Estimates, from a fitted model

ML-estimated dielectric constant:
KAlS2 = 7.8
CaCu2O2 [P-3m1] = 13
Li3FeO3 = 12
Li5CrN8O24 = 4.8
Tl3SbSe3 = 34
Sr3V2S8 = 14
RbCaAg3As2O8 = 10
Sr3Al2F12 = 7.9